Estimated by a model fitted to DFT

crystal  functional  remark  result
hexagonal Pt2B(0001) on top of hexagonal YGa2(10-11)  ML-r2SCAN+rVV10  -  work of separation per unit area 3.39 J m⁻²
cubic yttrium dihydride (111) on top of hexagonal tantalum diboride (10-11)  ML-r2SCAN+rVV10  -  work of separation per unit area 2.03 J m⁻²
cubic V3Sb(110) on top of orthorhombic strontium stannate (001)  ML-r2SCAN+rVV10  this method failed a lab check: work of separation  work of separation per unit area 3.87 J m⁻²
L12 ScRh3(100) on top of cubic potassium magnesium fluoride (100)  ML-r2SCAN+rVV10  this method failed a lab check: work of separation  work of separation per unit area 1.01 J m⁻²
P-421c Pd4S(110) on P6/mmm ZrB2(11-20)  ML-r2SCAN+rVV10  -  work of separation per unit area 4.46 J m⁻²
cubic LaMg2(111) on top of zircon-type NbBO4(100)  ML-r2SCAN+rVV10  this method failed a lab check: work of separation  work of separation per unit area 2.43 J m⁻²
rhombohedral B13C2(0001) on top of tetragonal manganese(II) fluoride (101)  ML-r2SCAN+rVV10  this method failed a lab check: work of separation  work of separation per unit area 2.16 J m⁻²
titanium dioxide (101) (anatase type) with a ruthenium(0001) overlayer  ML-r2SCAN+rVV10  this method failed a lab check: a work of adhesion's change between two substrates  interface separation energy 1.35 J m⁻²
hexagonal cadmium(0001) on top of titanium disilicide (021) [Cmcm]  ML-r2SCAN+rVV10  -  work of separation per unit area 1.18 J m⁻²
Fm-3m Rh(111) on Cmcm Ta3N5(001)  ML-r2SCAN+rVV10  this method failed a lab check: work of separation  work of separation per unit area 2.48 J m⁻²
Immm Nb3B4(001) on Immm Rb2PtS2(001)  ML-r2SCAN+rVV10  this method failed a lab check: work of separation  work of separation per unit area 0.36 J m⁻²
Fm-3m Pd(100) on P4/nmm ZrSiS(001)  ML-r2SCAN+rVV10  -  work of separation per unit area 2.14 J m⁻²